{"compound": "amorphous SiO2/HfO2 with a mixed-oxide dipole layer (75% Ag, 25% Yb)", "method": "ML-r2SCAN", "remark": "a learned potential made the glass; this method failed a lab check; the HfO2 is largely crystalline", "threshold voltage shift ΔVth [V]": -0.869}